formula & space group & functional & result \\
\hline
trigonal In$_{2}$Zn$_{2}$FeSr & P$\bar{3}$m1, #164 & ML-r²SCAN & volume 22 Å³ per atom \\
monoclinic (C$_{2}$H$_{6}$OS)(CHBr$_{3}$) & Cc, #9 & ML-r2SCAN+rVV10 shifted to the HSE06 gap & long-wavelength birefringence 0.14 \\
rhombohedral Rh$_{3}$Ca$_{2}$Ge & R$\bar{3}$m, #166 & ML-r²SCAN & real part ε$_{1}$ of the complex permittivity for 633 nm light -7 \\
rhombohedral UY$_{6}$O$_{12}$ & R$\bar{3}$, #148 & ML-r2SCAN+rVV10 & hole effective mass along the c axis 6 m_e \\